Machine-learning estimates, not calculations

HfO2 in Pca21, Te on O's site next to W on Hf's site by ML-HSE06 (remark: shallow levels aren't counted) => (4+/2+) level relative to the valence band maximum 1.4 eV